Neural-network predictions for known or invented materials

ML-DFT-HSE06 run on Na2LiGaF6(010) surface in #14, from the bulk band edges finished: ionization potential (IP) = 10.73 eV
ML-DFT-r2SCAN run on Sr2Au6ZnSn in #12, neutral Sn vacancy, Sn-rich finished: formation energy = 1.09 eV
ML-DFT-HSE06 run on CaAl2Br8 in #12 finished: predicted bandgap energy = 5.29 eV
ML-DFT-r2SCAN run on MnPd5N in #123 finished: predicted bandgap energy = 0.00 eV
ML-DFT-HSE06 run on BaClF in P4/nmm finished: clamped-ion dielectric permittivity ε(∞) = 2.77
ML-DFT-r2SCAN run on Ca3In3Co2Ru in #189 (remark: without LO-TO splitting) finished: maximum zone-center phonon frequency (no LO-TO splitting) = 227 cm-1
ML-r²SCAN+U run on Fe8O7F11 in #51 finished: electron band mass = 3.0 m_0
ML-r²SCAN+rVV10 run on As2S3(010) on top of AlInAs2(112) [zincblende (110)] (remark: this method failed a lab check) finished: work per unit area to separate the interface into two free surfaces = 0.35 J/m^2
ML-HSE06 + SOC run on InSb0.375P0.625–AlSb0.5625As0.4375 heterointerface, coherently strained to (110)-oriented MgTe (remark: this method failed a lab check) finished: conduction band offset ΔE_c (positive if lower in InP0.625Sb0.375) = 0.82 eV
ML-DFT-r2SCAN run on LaRhIn2 in #63 finished: direction-averaged coefficient of linear thermal expansion (CLTE) at 300 K = 13.6 10⁻⁶/K
ML-DFT-r2SCAN run on Fe5Zn2SnO2 in #127 finished: predicted bandgap energy = 0.00 eV
ML-DFT-r2SCAN run on Ra5Mg6Ag5Bi4 in #193 finished: bulk modulus B = 33.2 GPa